An Al-for-Sn substitution in SnO2 in P42/mnm, #136 was studied in ML-HSE06 hybrid DFT (remark: further charges may be stable), where its (0/−) thermodynamic transition level above the valence band edge equals 0.74 eV.
Within ML-HSE06 hybrid DFT, a Sn-for-vanadium substitution in AgVO3 in Cm, #8 (remark: further charges may be stable) is found to have a (0/−) thermodynamic transition level above the valence band edge of 0.80 eV.
GeS2F12 in I4/mmm, #139 was studied in ML-r2SCAN meta-GGA, where its clamped-ion dielectric permittivity ε(∞) equals 2.08.
Hf2Ni6Al in P-3m1, #164 was studied in ML-r2SCAN meta-GGA, where its bulk elastic modulus equals 185 GPa.